# Values estimated by a neural network (not first-principles results)

β-AlGaO₃/β-AlGa₀.₅In₀.₅O₃ interface, pseudomorphic on β-Ga₂O₃(001) / an ML model of a dielectric-dependent hybrid+SOC (remark: this method failed a lab check) / valence band lineup (β-AlGaO₃ measured from β-AlIn₀.₅Ga₀.₅O₃): -0.17 eV
Hf₉In₃N₆O₁₅Y (space group P1̄) / ML-r2SCAN+U / shear elastic modulus: 79 GPa